Surrogate-model predictions

According to estimated HSE06, tantalum replacing a silicon atom beside tantalum substituting for silicon in β-Si3N4 (remark: shallow levels aren't counted) has a +2/+1 thermodynamic level below the CBM of 3.13 eV. According to ML-predicted HSE06, Ca on Ge's site next to Sn on Ge's site in tetragonal GeO2 (remark: shallow levels aren't counted) has a depth of the +1/0 level below the CBM of 3.43 eV. At the ML-HSE06 level, a nearest-neighbor pair of an Y atom occupying a Ga site and Si replacing an As atom in cubic GaAs (remark: shallow levels aren't counted) shows a depth of the 0/-1 level below the CBM of 1.11 eV. According to ML-estimated HSE06, Si on La's site next to W on La's site in A-type La2O3 (remark: shallow levels aren't counted) has a distance of the 0/-2 level below the conduction band of 0.82 eV. At the ML-HSE06 level, a single B vacancy adjacent to Fe at a site normally held by B in h-BN (remark: shallow levels aren't counted) shows a transition level below conduction band (-2/-3) of 0.75 eV. According to surrogate HSE06, Ag on Ge's site next to Cr on Ge's site in diamond-cubic Ge in Fd-3m (remark: shallow levels aren't counted) has a transition level below conduction band (-1/-2) of 0.03 eV. At the ML-predicted HSE06 level, indium substituting for germanium next to a sulfur atom occupying a silicon site in zinc-blende SiGe (an ordered alloy) (remark: shallow levels aren't counted) shows an energy of the 0/-1 transition below the conduction band bottom of 0.08 eV. At the ML-estimated HSE06 level, P on Ga's site next to a vacancy of Zn in InGaZnO4 in P2/m (an ordered alloy) (remark: shallow levels aren't counted) shows a charge transition level (+2/+1) below the conduction band minimum of 2.47 eV.